Surrogate-model predictions for materials that may not exist (not first-principles results):

trigonal Al3Ca2CuPt4 (space group P-3m1) by ML-r2SCAN meta-GGA => formation enthalpy -0.96 eV atom⁻¹
orthorhombic CdGe4Zn (space group P222_1) by ML-r2SCAN meta-GGA => formation enthalpy 0.08 eV atom⁻¹